- Zn0.375Cd0.625Se/In0.0625Al0.9375As on AlAs0.6875Sb0.3125(110): ML-HSE06 + SOC (remark: this method failed a lab check) hole barrier from the first layer into the second -0.48 eV